Values estimated by a neural network for real and hypothetical materials (not simulated directly).

[ML-r2SCAN] Mg5Se4Te [R3m]: lattice contribution to the thermal conductivity at room temperature (directional average, single isotope per element, r2SCAN + BTE) = 12.4 W m-1 K-1
[ML-r2SCAN] Na2MnP3H2O11 [Pmn21], at 300 K: isotopically pure κ_ph = 1.62 W m-1 K-1
[ML-r2SCAN] magnesium tungsten molybdenum nitride Mg₂WMoN₄ [Pmmn], temp. 300 K: isotopically pure κ_ph = 56 W m-1 K-1
[ML-r2SCAN+rVV10] MgCl₂ (magnesium chloride) [I4̄2d], temp. 300 K: isotopically pure κ_ph = 1.87 W m-1 K-1
[ML-r2SCAN+rVV10] potassium indium phosphide K₆InP₃ [P2₁/m], temperature: 300: lattice contribution to the thermal conductivity at room temperature (directional average, single isotope per element, r2SCAN + BTE) = 0.70 W m-1 K-1
[ML-r2SCAN+rVV10] barium hafnium selenide Ba₃HfSe₅ [P1̄], temp. 300 K: isotopically pure κ_ph = 0.80 W m-1 K-1
[ML-r2SCAN+U] Zn2CoO3 [Pmmn], at 300 K: isotopically pure κ_ph = 12.4 W m-1 K-1
[ML-r2SCAN+rVV10] Sr4Ca2Ge3Se12 [P42/m], at 300 K: isotopically pure κ_ph = 0.66 W m-1 K-1
[ML-r2SCAN+rVV10] Cu₃TiSe₃I [R3m], temperature: 300: lattice contribution to the thermal conductivity at room temperature (directional average, single isotope per element, r2SCAN + BTE) = 2.83 W m-1 K-1
[ML-r2SCAN] cesium sodium hafnium fluoride CsNaHfF₆ [Im3̄m], temp. 300 K: isotopically pure κ_ph = 0.99 W m-1 K-1
[ML-r2SCAN+rVV10] magnesium tin arsenide MgSnAs₂ [I4̄2d]: lattice contribution to the thermal conductivity at room temperature (directional average, single isotope per element, r2SCAN + BTE) = 13.6 W m-1 K-1
[ML-r2SCAN] stillwellite-type barium borophosphate, temp. 300 K: isotopically pure κ_ph = 2.59 W m-1 K-1
[ML-r2SCAN] potassium lead oxide K₄PbO₄ [P1̄], temp. 300 K: isotopically pure κ_ph = 1.19 W m-1 K-1
[ML-r2SCAN+rVV10] SiGeSeS3 [P-4]: lattice contribution to the thermal conductivity at room temperature (directional average, single isotope per element, r2SCAN + BTE) = 7.7 W m-1 K-1
[ML-r2SCAN+rVV10] InGa3S4 [P21/m], at 300 K: isotopically pure κ_ph = 8.4 W m-1 K-1
[ML-r2SCAN] silver indium aluminum selenide AgInAl₄Se₈ [F4̄3m]: lattice contribution to the thermal conductivity at room temperature (directional average, single isotope per element, r2SCAN + BTE) = 2.28 W m-1 K-1
[ML-r2SCAN+rVV10] magnesium tin phosphide MgSnP₂ [I4̄2d]: lattice contribution to the thermal conductivity at room temperature (directional average, single isotope per element, r2SCAN + BTE) = 20.6 W m-1 K-1
[ML-r2SCAN] ZnSi₂O₅ [P6/mmm], temp. 300 K: isotopically pure κ_ph = 5.5 W m-1 K-1
[ML-r2SCAN+rVV10] LiSnN [P63mc], at 300 K: isotopically pure κ_ph = 19.9 W m-1 K-1
[ML-r2SCAN] MgHgTeSe₂ [P3̄], temp. 300 K: isotopically pure κ_ph = 0.76 W m-1 K-1
[ML-r2SCAN] Ba18V2Zn3Ru6O38 [P-1], at 300 K: isotopically pure κ_ph = 1.50 W m-1 K-1
[ML-r2SCAN+rVV10] strontium magnesium bismuth arsenide SrMg₂BiAs [Fmm2], temp. 300 K: isotopically pure κ_ph = 2.49 W m-1 K-1
[ML-r2SCAN] La₄Nd₂WBr₂O₁₁ [Cc], temp. 300 K: isotopically pure κ_ph = 1.73 W m-1 K-1
[ML-r2SCAN] Na5TaO5 [C2/c], at 300 K: isotopically pure κ_ph = 3.06 W m-1 K-1
[ML-r2SCAN] cesium mercury antimonide CsHgSb [Pbca], temp. 300 K: isotopically pure κ_ph = 0.39 W m-1 K-1
[ML-r2SCAN] ZnScGaO4 [R3m]: lattice contribution to the thermal conductivity at room temperature (directional average, single isotope per element, r2SCAN + BTE) = 16.2 W m-1 K-1
[ML-r2SCAN] SrSn3Te4 [Pm-3m]: lattice contribution to the thermal conductivity at room temperature (directional average, single isotope per element, r2SCAN + BTE) = 1.39 W m-1 K-1
[ML-r2SCAN+rVV10] CdAlSbSe [C2], temperature: 300: lattice contribution to the thermal conductivity at room temperature (directional average, single isotope per element, r2SCAN + BTE) = 5.3 W m-1 K-1
[ML-r2SCAN] Ag2ScGaS4 [I-4], at 300 K: isotopically pure κ_ph = 0.64 W m-1 K-1
[ML-r2SCAN+rVV10] CaMnSiS₄ [Ama2], temp. 300 K: isotopically pure κ_ph = 1.23 W m-1 K-1
[ML-r2SCAN] SrScAlSiO₆ [C2], temp. 300 K: isotopically pure κ_ph = 4.5 W m-1 K-1
[ML-r2SCAN] LiGaF4 [Cmmm], at 300 K: isotopically pure κ_ph = 6.7 W m-1 K-1